Machine-learning estimates, not calculations

- monoclinic HfO2 (space group P21/c), W on Hf's site next to W on Hf's site: estimated HSE complex binding energy for W_Hf^× + W_Hf^× → (W_Hf–W_Hf)^× (positive means attraction) 0.17 eV